Estimates, from a fitted model

# ML-estimated linear thermal expansion coefficient [10⁻⁶/K]
Be2MnF6 (beryllium manganese fluoride) = 12.6
cerium monocarbide = 9.1
BeRu2S4 (beryllium ruthenium sulfide) = 8.6
V5SiAs2 = 10.4
ErBrO = 16.7
Nd3ClO4 = 12.3
Al2.01GeO4.2F1.8H0.43 = 6.8
Zr4YC5 (zirconium yttrium carbide) = 7.6
TeO = 18.3
Y-Zn-Bi compound Y3ZnBi5 = 15.4
Ca2CoSeO6 = 12.6
ZnAgAs (zinc silver arsenide) = 18.5
Na2Ru2O7 = 23.8
Li6Ca3Si2C5 = 14.3
Tm0.92Dy0.08N (thulium dysprosium nitride) = 8.6
KGd2AgS4 (potassium gadolinium silver sulfide) = 14.0
HoCrSeO6 = 7.1
Ni2PHO5 = 10.5
CrCoO3 (chromium cobalt oxide) = 9.7
Rh2Se3 (rhodium selenide) = 10.3
Cr2TiGdC2 = 9.1
Cs0.04Li1.96NiO2 = 18.7
Mg3(SmO3)2 = 11.0
Er3V4AsO16 = 5.5
Zr0.75Hf0.25O2 (zirconium hafnium oxide) (space group C2/c) = 7.1
Mo-Cr compound Mo0.813Cr0.187 = 5.5
HgPdSe3 (mercury palladium selenide) = 11.4
Y2.88Ca0.12GaO6 (yttrium calcium gallium oxide) = 10.0
Ba2LaTaO6 (barium lanthanum tantalum oxide) = 7.1
Ba4MgTa2TiO12 = 9.4
ScIn3Si3O12 = 5.7
Dy4Sn3Mo4O20 (dysprosium tin molybdenum oxide) = 7.6